Neural-network predictions (not first-principles results):

ML-DFT-r2SCAN gives Zr3Ga3Ni4Ir6 in P-3 a ħω_p (max) of 3.0 eV.

ML-DFT-r2SCAN predicts that Co6 Cu5 In20 Pd9 in C2/c, no. 15 has a ħω_p (max) of 3.8 eV.

ML-DFT-r2SCAN gives Al1 Ni1 Ti2 in P21/m, no. 11 a ħω_p (max) of 2.9 eV.

ML-DFT-r2SCAN gives C1 N1 Sn1 Zr3 in P-3m1, no. 164 a ħω_p (max) of 4.0 eV.

ML-DFT-r2SCAN predicts that Al3 Y1 Zn2 in Cmcm, no. 63 has a ħω_p (max) of 4.6 eV.

ML-DFT-r2SCAN gives Al1 Ge1 Mo4 in I422, no. 97 a ħω_p (max) of 4.5 eV.

ML-DFT-r2SCAN gives Ba3 Ge2 Zn2 in Immm, no. 71 a ħω_p (max) of 2.5 eV.

ML-DFT-r2SCAN gives Ag1 Ba2 In3 in Fmmm, no. 69 a ħω_p (max) of 3.6 eV.

ML-DFT-r2SCAN predicts that Mg4 Ni1 Sr1 in Pmma, no. 51 has a ħω_p (max) of 4.9 eV.

ML-DFT-r2SCAN predicts that In1 Sr8 Zn2 in C2/m, no. 12 has a ħω_p (max) of 1.9 eV.

ML-r2SCAN+rVV10 predicts that Au2 La15 N5 Rh3 Te3 in I-42m, no. 121 has a ħω_p (max) of 2.1 eV.

ML-DFT-r2SCAN gives SbLaAg2 in P4/mmm a ħω_p (max) of 3.6 eV.

ML-DFT-r2SCAN predicts that Ag6 Ba1 Si2 in P4/mmm, no. 123 has a ħω_p (max) of 5.2 eV.

ML-DFT-r2SCAN gives Ni2MnGe in P4/mmm a ħω_p (max) of 4.1 eV.

ML-r2SCAN+rVV10 predicts that Zr2Rh4Cl7 in P-1 has a ħω_p (max) of 2.1 eV.

ML-DFT-r2SCAN gives Zr4Mo2C3P3 in C2/c a ħω_p (max) of 2.7 eV.